Surrogate-model predictions for possibly hypothetical materials

When an isolated Ag solute atom in Pt (platinum) [#166] is calculated with ML-r2SCAN+rVV10, the ΔH_sol (elemental solute reference) is 0.15 eV.

We ran ML-HSE06 on Sb vacancy in RhSbP [P21/c] (remark: further charges may be stable) and found that its charge-state transition level (0/1-) referenced to the VBM is 0.34 eV.

When NaGdGe28Te6Se24 [#6] is calculated with ML-r²SCAN, the formation energy from the elements is -0.23 eV per atom.

We ran ML-r2SCAN+rVV10 with HSE06 band edges on a film of tetragonal Ca4As2O(001) on rhombohedral RbHoSe2(0001) (remark: 4f levels left out) and found that its valence band discontinuity ΔE_v (positive if higher in Ca4As2O) is -1.56 eV.

We ran ML-r²SCAN on Mn2BC [#63] and found that its predicted energy gap is 0.00 eV.

We ran ML-HSE06 on BiMnVO5 [#2] and found that its predicted energy gap is 3.02 eV.

When Zr3SiS [#62] is calculated with ML-r²SCAN, the predicted energy gap is 0.00 eV.

We ran ML-r²SCAN on AgNiAlF6 [#163] and found that its effective mass of holes is 9.6 m₀.